Pt6SnSb (P4/mmm) by ML-r2SCAN+rVV10 -> interband contribution to ε2 at 0.5 eV 16.7
Ca3Ag3Ga8 (Immm) by ML-r²SCAN -> interband contribution to ε2 at 0.5 eV 41.5
CrPd14Sn (P4/mmm) by ML-r²SCAN -> interband contribution to ε2 at 0.5 eV 126
ScY2AlN (P4/mmm) by ML-r²SCAN -> interband contribution to ε2 at 0.5 eV 0.76
Mg2CaTaO6 (Fm-3m) by ML-r²SCAN -> interband contribution to ε2 at 0.5 eV 9.1
La2AgGa4Ge3 (P-4m2) by ML-r²SCAN -> interband contribution to ε2 at 0.5 eV 85
Li4Sn2Mo7 (I4mm) by ML-r²SCAN -> interband contribution to ε2 at 0.5 eV 31.5
Y4Mg6Ir3Au27 (C2/m) by ML-r²SCAN -> interband contribution to ε2 at 0.5 eV 102
YNi2H13Pd2Rh6 (Pmmm) by ML-r²SCAN -> interband contribution to ε2 at 0.5 eV 60
PdIn2Se4 (P-3m1) by ML-r2SCAN+rVV10 -> interband contribution to ε2 at 0.5 eV 5.8
Bi3Sb (Pm-3n) by ML-r²SCAN -> interband contribution to ε2 at 0.5 eV 209
Nb14Al3GaIrW5 (Cmmm) by ML-r²SCAN -> interband contribution to ε2 at 0.5 eV 100